Neural-network predictions for possibly hypothetical materials (not calculations).

1. a-Si25.8La5.6Al3.5O65.2: ML-r²SCAN (remark: a learned potential made the glass) formation energy -3.07 eV/atom
2. amorphous Si53La25Mg22 oxynitride with 30% N: ML-r²SCAN (remark: a learned potential made the glass) formation energy -2.56 eV/atom
3. a-Y26.4Ti6Si5.3O62.3: ML-r²SCAN (remark: a learned potential made the glass) formation energy -3.47 eV/atom
4. amorphous Se57Ta43 oxide: ML-r²SCAN (remark: a learned potential made the glass) formation energy -2.13 eV/atom
5. a-Te22.4Y7.5Al5.7O64.5: ML-r²SCAN (remark: a learned potential made the glass) formation energy -2.08 eV/atom
6. amorphous arsenic-antimony-tellurium-selenium (17 at.% As, 19 at.% Sb, 42 at.% Te and 22 at.% Se): ML-r2SCAN+D3 (remark: a learned potential made the glass) formation energy 0.01 eV/atom
7. amorphous As25Ge16Se59: ML-r2SCAN+D3 (remark: a learned potential made the glass) formation energy -0.09 eV/atom
8. amorphous Al88Ta12 oxynitride with 18% N: ML-r²SCAN (remark: a learned potential made the glass) formation energy -2.70 eV/atom